Estimated by a model fitted to DFT

At the ML-predicted r²SCAN+rVV10 level, a CrB4(101) (Pnnm)/YZn(100) (Pm-3m) junction shows an ideal work of separation of 3.08 J m⁻². According to ML-predicted r²SCAN+rVV10, a Ni3C(01-12) (R-3c)/FeP2(010) (Pnnm) junction (remark: this method failed a lab check: work of separation) has an ideal work of separation of 3.47 J m⁻². According to ML-predicted r²SCAN+rVV10, a TaB2(10-12) (P6/mmm)/BaSiO3(001) (P2_12_12_1) junction (remark: this method failed a lab check: work of separation) has an ideal work of separation of 1.4 J m⁻². At the ML-predicted r²SCAN+rVV10 level, a TiSi2(010) (Cmcm)/La3TaO7(100) (Cmcm) junction (remark: this method failed a lab check: work of separation) shows an ideal work of separation of 1.56 J m⁻². According to ML-predicted r²SCAN+rVV10, the Ni(001)–Al-terminated 211 MAX-type Ti2AlN(0001) interface (remark: this method has passed no lab check, and failed one on pairs that react) has an ideal work of separation of 4.83 J m⁻². According to ML-predicted r²SCAN+rVV10, a LiPd(0001) (P-6m2)/Lu(10-10) (P6_3/mmc) junction has an ideal work of separation of 3.93 J m⁻². At the ML-predicted r²SCAN+rVV10 level, an YMg(100) (Pm-3m)/Rh(111) (Fm-3m) junction shows an ideal work of separation of 4.13 J m⁻². At the ML-predicted r²SCAN+rVV10 level, a Ga2Se3(010) (Cc)/RbCl(100) (Fm-3m) junction shows an ideal work of separation of 0.27 J m⁻².